Estimated by a model fitted to DFT

compound; theory; remark; work of separation [J m-2]
Ni2Ge (100) [Pnma] with a ZrSi2 (001) [Cmcm] overlayer; ML-r2SCAN+rVV10; -; 3.22
B6As (0001) [R-3m] with a HoHg (100) [Pm-3m] overlayer; ML-r2SCAN+rVV10; this method failed a lab check: work of separation; 3.55
Fm-3m CdO(100) on Fd-3m C(100); ML-r2SCAN+rVV10; -; 3.19
Ti3Al (0001) [P6_3/mmc] with a CuAu3 (111) [Pm-3m] overlayer; ML-r2SCAN+rVV10; -; 4
YSi (001) [Cmcm] with a NdZn (110) [Pm-3m] overlayer; ML-r2SCAN+rVV10; -; 1.93
MgAl2Se4 (0001) [R-3m] with a GeSe (100) [Pnma] overlayer; ML-r2SCAN+rVV10; -; 0.27
Cmcm TiSi2(001) on Pnma SrHfO3(001); ML-r2SCAN+rVV10; this method failed a lab check: work of separation; 1.7
HgF2 (111) [Fm-3m] with a SrTe (100) [Fm-3m] overlayer; ML-r2SCAN+rVV10; -; 1.38
interface between Sb (0001) and BaO-ended cubic perovskite-type BaSnO3 (001); ML-r2SCAN+rVV10; this method failed a lab check: a work of adhesion's change between two substrates; 0.44
VB (010) [Cmcm] with a Be (0001) [P6_3/mmc] overlayer; ML-r2SCAN+rVV10; -; 4.97
Fm-3m Rh(110) on P6/mmm ThNi2(10-11); ML-r2SCAN+rVV10; -; 4.77
Pm-3m CuAu3(100) on Pm-3n W(100); ML-r2SCAN+rVV10; -; 4.18